compound & method & remark & Ec − EF at the interface [eV] \\
\hline
Zr2Ga contact to diamond(001) & ML-r2SCAN with HSE06 band edges & this method failed a lab check & 3.94 \\
ZrCu5 on Ge(111) & ML-r2SCAN with HSE06 band edges & this method failed a lab check & 0.41 \\
BeCu on SiGe(110) & ML-r2SCAN with HSE06 band edges & this method failed a lab check & 0.65 \\
HfGe contact to InGaP2(001) & ML-r2SCAN with HSE06 band edges & this method failed a lab check & 0.77 \\
TaPd2 contact to SiGe(110) & ML-r2SCAN with HSE06 band edges & this method failed a lab check & 0.71 \\
Hf2Ni contact to InP(001) & ML-r2SCAN with HSE06 band edges & this method failed a lab check & 0.31 \\
RhO2 contact to AlGaSb2(110) & ML-r2SCAN with HSE06 band edges & this method failed a lab check & 0.88 \\
Co contact to 6H-SiC(0001) & ML-r2SCAN with HSE06 band edges & this method failed a lab check & 1.36 \\